Estimated by a model fitted to DFT

| crystal | method | remark | work of separation [J/m²] |
|---|---|---|---|
| Pm-3m TmIn3(100) on I-42m V3S(100) | estimated r²SCAN+rVV10 | - | 2.87 |
| Ni (100)/CuInS2 (103) interface | estimated r²SCAN+rVV10 | this method failed a lab check: work of separation | 2.65 |
| CaMoO4 (112)/SiO2 (001) [P4_12_12] interface | estimated r²SCAN+rVV10 | - | 1.85 |
| Nb3Pt (110)/ZrSi (001) interface | estimated r²SCAN+rVV10 | - | 4.01 |